## MgNbMoO6 in P42nm
ML-r2SCAN+U results
effective mass of electrons: 3.2 m₀

## triclinic NaMoSeS in P-1
ML-r2SCAN+rVV10 results
effective mass (holes): 3.19 m₀